Estimates from a network trained on simulations for known or invented materials (not first-principles results).

amorphous Zr35La25Ba21S19 oxynitride with 39% N / ML-r2SCAN+rVV10 (remark: a learned potential made the glass) / elastic modulus 77 GPa
CuIn$_2$Se$_3$S (#1) / ML-r2SCAN+rVV10 / predicted E$_g$ 0.00 eV
Bi2Te2S (R-3m), Se on Te's site, in the growth that favours it most / ML-r2SCAN+rVV10 with HSE06 band edges (remark: further charges may be stable) / defect formation energy at mid-gap 0.08 eV
NaLaNb$_2$O$_7$ (40$\bar{1}$) surface (#12) / ML-DFT (r2SCAN) / γ$_{surf}$ 0.84 J m-2
Pd$_3$Ag$_2$Au$_4$ (001) surface (#12) / ML-r2SCAN+rVV10 / work function φ 5.08 eV
Cu$_2$CTe$_3$ (100) surface (#11) / an ML model of the study of adsorption in HSE06 (starting from r2SCAN's structures) / H adsorption energy (HSE06) 0.54 eV
La3MgC (Pm-3m) / ML-DFT (r2SCAN) / K$_0$ 47.3 GPa
triclinic Ca₂PuNb₃InPdO₁₅ (P-1) / ML-DFT (r2SCAN) / m$_h$* 7.7 m0
Ca3YZn3In12Ga3 (P4/mmm) / ML-DFT (r2SCAN) / plasma frequency 5.06 eV
Zn$_3$CdIn$_4$SbAs$_3$Se$_4$ (#4) / ML-HSE06, on the structure from r2SCANh / high-frequency dielectric constant (HSE06) 8.8
MnFe$_2$GaO$_6$ (#2) / ML-hybrid DFT (HSE06) / predicted E$_g$ 2.48 eV
MoSeS (#160), N$_\text{Se}$ defect / ML-DD-RSH-CAM (remark: further charges may be stable) / E(0/−1) - E$_{VBM}$ 0.13 eV
Ba2Sr2LuSbSe4O4 (Cmmm) / ML-r2SCAN, quasi-harmonic to first order / r2SCAN-calculated average linear thermal expansivity at T = 300 K 14.4 10⁻⁶/K
interface of SrHfO$_3$ with BaSnO$_3$, (001) orientation, at the in-plane lattice constant of PbSnO$_3$ / an ML model of a dielectric-dependent hybrid with spin–orbit coupling (remark: this method failed a lab check) / conduction band offset E$_c$(second layer) − E$_c$(first layer) -3.24 eV
La$_4$Ge$_8$Pt$_9$Rh$_3$ (#74) / ML-DFT (r2SCAN) / predicted E$_g$ 0.00 eV
Cmcm TiSi2(010) on R-3m KLaO2(10-14) / ML-r2SCAN+rVV10 with HSE06 band edges (remark: this method failed a lab check) / φ$_{Bn}$ 1.34 eV
Te$_{45}$La$_{31}$As$_{17}$Se$_7$ glass / ML-r2SCAN+rVV10 (remark: a learned potential made the glass) / elastic modulus 35.3 GPa
Ca$_2$ScBiO$_6$ (#14) / ML-r2SCAN+U / G 81 GPa
ScFe$_4$ (#87) / ML-DFT (r2SCAN) / plasma frequency 4.30 eV
Sr$_2$Pt$_4$GaSb$_3$ (#156) / ML-hybrid DFT (HSE06) / predicted E$_g$ 0.00 eV
BN (#194), Ge$_\text{B}$ defect / ML-PBE0 (remark: further charges may be stable) / E(0/−1) - E$_{VBM}$ 3.53 eV
Fd-3m TiW(110) [bcc (110)] on Fm-3m CdF2(110) / ML-r2SCAN+rVV10 (remark: this method failed a lab check) / W$_{sep}$ 2.80 J m-2
IrPS (#198), Br$_\text{S}$ defect / ML-hybrid DFT (HSE06) (remark: further charges may be stable) / E(+1/0) - E$_{VBM}$ 2.37 eV
Zr$_8$CuIr$_{48}$Pd$_7$ (#1) / ML-DFT (r2SCAN) / K$_0$ 299 GPa